ML estimates (not first-principles results).

ML-PBEsol+SOC run on Pd5ZnP [R-3m] finished: phonon-limited resistivity at 300 K = 13.8 μΩ cm
ML-r²SCAN run on amorphous iron-tungsten-phosphorus (58 at.% Fe, 16 at.% W and 26 at.% P) (remark: a learned potential made the glass; the modulus is about 15% above a fully relaxed glass's) finished: Young's modulus = 160 GPa
ML-r²SCAN run on Sr2Cd15Zn2 [R-3m], (10-14) surface finished: surface energy = 0.70 J/m2
ML-r²SCAN+rVV10 run on cubic Ta(100) on top of orthorhombic BaCu2Se2(100) (remark: this method failed a lab check) finished: work of separation = 3.14 J/m²
ML-HSE run on SrTm2O4(001) [Cmcm], from the bulk band edges (remark: 4f levels left out) finished: ionization energy = 5.83 eV
ML-r²SCAN+rVV10 with HSE06 band edges run on Si3N4(0001) (β-silicon nitride type) with a Bi(0001) overlayer finished: electron barrier = 3.78 eV
ML-r²SCAN run on amorphous Si22Mg11.2B5.4O57.7N3.7 (remark: a learned potential made the glass) finished: static dielectric constant = 5.74
ML-r²SCAN, quasi-harmonic to first order run on TaNbAl10Fe4 [P-42m] finished: mean linear thermal expansion at 300 K by r2SCAN = 9.4 10⁻⁶/K
ML-HSE run on Sr2Al2B2Pd3O13 [P21/m] finished: estimated band gap = 1.45 eV
ML-r²SCAN run on SrBe3ZrN4 [Cm] finished: electronic permittivity by r2SCAN = 5.78
ML-r²SCAN+rVV10 run on rock salt-structured CaO(110) with a Pt(001) overlayer (remark: this method failed a lab check) finished: work of separation = 2.04 J/m²
ML-DD-RSH-CAM run on Mg3O2S [Cc], As_S (remark: further charges may be stable) finished: transition level above valence band (0/-1) = 3.42 eV
ML-r²SCAN run on ordered W0.5Mo0.5Pd3 [R-3m] finished: shear modulus = 89 GPa
ML-r²SCAN+rVV10 run on tetragonal TaO2(100) on top of tetragonal TaTe4(100) (remark: this method failed a lab check) finished: work of separation = 0.46 J/m²
an ML model of the study of adsorption in HSE06 (starting from r²SCAN+rVV10's structures) run on W2CuSn5(112) [P4/mmm] finished: adsorption energy of CO by HSE06 = -2.09 eV
ML-r²SCAN+rVV10 run on Fm-3m Cu(100) on Pnma LaAsTe(001) (remark: this method failed a lab check) finished: work of separation = 1.56 J/m²
ML-r²SCAN run on CoCr3Te8(110) [C2/m] finished: surface energy = 0.38 J/m2
ML-HSE run on Sr2MgGe2O7 [P-421m], As_Ge (remark: further charges may be stable) finished: transition level above valence band (0/-1) = 4.05 eV
ML-r²SCAN run on W4Bi3 [Cm], neutral V_Bi, Bi-rich chemical potentials finished: formation energy = 1.15 eV
ML-r²SCAN+U run on Rb2ScF5 [Cmm2] finished: bulk modulus = 31.9 GPa
ML-r²SCAN run on Y5Sn2(10-14) [R-3m] finished: work function = 3.23 eV
ML-r²SCAN run on BeTe(110)/AuPb2 interface finished: interface energy = 0.48 J/m²
ML-RPBE run on La2Cu2Al(310) [P4/mbm] finished: surface energy = 0.82 J/m2
ML-r²SCAN on a learned potential's paths run on ZrSnO4 [I41/a], zirconium hopping between interstitial positions, ion charge: 4, path: the easiest finished: migration barrier = 2.59 eV
ML-r²SCAN+rVV10 run on amorphous tin-germanium-sulfur (17 at.% Sn, 51 at.% Ge and 32 at.% S) (remark: a learned potential made the glass) finished: Young's modulus = 49.2 GPa
ML-DD-RSH-CAM run on Zn3Cd2Si6HgP12 [I4/mcm], Tm_Zn (remark: further charges may be stable; 4f levels left out) finished: transition level above valence band (+1/0) = 1.76 eV
ML-r²SCAN+rVV10 run on Li(110) on Al2O3(0001) (corundum structure) (remark: this method failed a lab check) finished: work of separation = 1.69 J/m²
ML-r²SCAN+rVV10 run on cubic Pt(111) on top of cubic SnTe(100) (remark: this method failed a lab check) finished: work of separation = 2.12 J/m²
ML-r²SCAN run on Ba3Sr2Al4O11 [Pbcn] finished: electronic permittivity = 3.18
ML-r²SCAN+rVV10 run on amorphous scandium-boron (96 at.% Sc and 4 at.% B, density 3.193 g/cm³) (remark: a learned potential made the glass) finished: formation energy = 0.23 eV/atom
ML-r²SCAN with hybrid band edges run on amorphous B0.6Hf0.4O1.46N0.16 on GaN (remark: a learned potential made the glass; this method failed a lab check) finished: electron barrier = 2.86 eV
ML-r²SCAN+U run on Cu2PuO4 [I41/a], at 300 K finished: isotopically pure lattice thermal conductivity = 11.4 W/(m K)